Estimates, from a fitted model

Columns: ML-estimated fundamental gap [eV]; ML-estimated melting point [K]; ML-estimated bulk modulus [GPa]; ML-estimated formation enthalpy [eV/atom]
Zn1.56Cd1.44P2: 1.00 1200 68 -0.28
BiOBr0.43I0.57 (P4/nmm): 1.84 910 40.7 -1.09
Hf0.25Ge0.75O2: 5.09 1700 237 -2.45
ZnNiB14: 1.66 1800 194 -0.11
Zn0.15Ba0.85Ag2SiSe4: 1.85 1200 43.6 -0.84
Cs4Ge3B6O17: 5.51 1200 54 -2.42
H2InO9RbS2: 5.32 900 30.0 -1.67
NaOsS3 (Pnma): 0.47 1100 57 -0.66